Predictions of a model fitted to DFT for possibly hypothetical materials (not calculations).

Q: What does ML-r2SCAN+rVV10 give for Yb₄NI₃ [No. 13]?
A: The electronic density of states at the Fermi level N(EF) is 0.41 per eV per atom.

Task: estimate the ML-r²SCAN result for La₄AlSe₃ [No. 126].
Answer: electronic density of states at the Fermi level N(EF) 0.42 per eV per atom

Task: estimate the ML-r2SCAN+rVV10 result for Sc₆YSe₈ [No. 225].
Answer: electronic density of states at the Fermi level N(EF) 0.43 per eV per atom

Task: estimate the ML-r²SCAN result for CaAu₅In [No. 119].
Answer: electronic density of states at the Fermi level N(EF) 0.31 per eV per atom

Task: estimate the ML-r²SCAN result for Y₂Ga₄Pt₃Se₃ [No. 166].
Answer: electronic density of states at the Fermi level N(EF) 0.27 per eV per atom

Q: What does ML-r²SCAN give for Sr₂PdCuAl₄ [No. 38]?
A: The electronic density of states at the Fermi level N(EF) is 0.42 per eV per atom.

Q: What does ML-r²SCAN give for La9In4Co8Ag4Sn8 [R-3m]?
A: The electronic density of states at the Fermi level N(EF) is 0.44 per eV per atom.

Q: What does ML-r²SCAN give for Hf₆RuSb₂ [No. 189]?
A: The electronic density of states at the Fermi level N(EF) is 0.65 per eV per atom.

Task: estimate the ML-r²SCAN result for Y₃WO₃ [No. 63].
Answer: electronic density of states at the Fermi level N(EF) 0.20 per eV per atom

Task: estimate the ML-r²SCAN result for PbYAgAl [No. 216].
Answer: electronic density of states at the Fermi level N(EF) 0.37 per eV per atom

Task: estimate the ML-r²SCAN result for WRhCo [No. 63].
Answer: electronic density of states at the Fermi level N(EF) 0.64 per eV per atom

Q: What does ML-r²SCAN give for La₃Rh₂HGa₃ [No. 189]?
A: The electronic density of states at the Fermi level N(EF) is 0.60 per eV per atom.

Q: What does ML-r²SCAN give for BaAu7Sn5 [P-3m1]?
A: The electronic density of states at the Fermi level N(EF) is 0.36 per eV per atom.

Q: What does ML-r²SCAN give for Ca₂Sc₄Pd₅Rh [No. 147]?
A: The electronic density of states at the Fermi level N(EF) is 0.52 per eV per atom.

Q: What does ML-r²SCAN give for Y₄BeTe [No. 62]?
A: The electronic density of states at the Fermi level N(EF) is 0.65 per eV per atom.

Task: estimate the ML-r2SCAN+rVV10 result for Ba₂AlAg₂Sn₅Te₈ [No. 119].
Answer: electronic density of states at the Fermi level N(EF) 0.21 per eV per atom

Q: What does ML-r²SCAN give for Zr₂Pt₉Sn [No. 123]?
A: The electronic density of states at the Fermi level N(EF) is 0.17 per eV per atom.

Task: estimate the ML-r²SCAN result for Y₂Pd₄Pt₂B [No. 123].
Answer: electronic density of states at the Fermi level N(EF) 0.40 per eV per atom

Task: estimate the ML-r²SCAN result for Zn₂CaPd₂ [No. 71].
Answer: electronic density of states at the Fermi level N(EF) 0.35 per eV per atom

Task: estimate the ML-r²SCAN result for Y₃BiS₂ [No. 164].
Answer: electronic density of states at the Fermi level N(EF) 0.37 per eV per atom

Q: What does ML-r²SCAN give for ScMg₂Pd₃ [No. 65]?
A: The electronic density of states at the Fermi level N(EF) is 0.42 per eV per atom.

Q: What does ML-r²SCAN give for Sc₃NiO [No. 63]?
A: The electronic density of states at the Fermi level N(EF) is 0.7 per eV per atom.

Task: estimate the ML-r²SCAN result for ErBaAl₄ [No. 71].
Answer: electronic density of states at the Fermi level N(EF) 0.45 per eV per atom

Task: estimate the ML-r²SCAN result for SrZn₂InSn [No. 107].
Answer: electronic density of states at the Fermi level N(EF) 0.24 per eV per atom